Output of a DFT surrogate for materials that may not exist.

[ML-HSE06 + SOC] InP–In0.8125Ga0.1875As0.9375P0.0625 heterointerface on InAs(001): estimated band gap of the first layer = 0.99 eV
[ML-r2SCAN+rVV10] Hf1 Na2 S4 Zn1 [#70]: electron density-of-states effective mass = 1.16 m_e
[ML-r2SCAN+rVV10 and PBEsol+U] Hg1 Sn1 Te4 Tl2 [#121]: magnitude of the hydrostatic piezoelectric coefficient dh = 0.06 pC/N
[ML-r2SCAN shifted to the HSE06 gap] F6 Li1 Pb1 Rb1 [#14]: refractive index at 589 nm = 1.50